Machine-learning estimates, not calculations

## P6₃/mmc Lu(0001) grown on Fm3̄m Pt(111)
ML-r2SCAN+rVV10 results
work of separation: 5.68 J/m²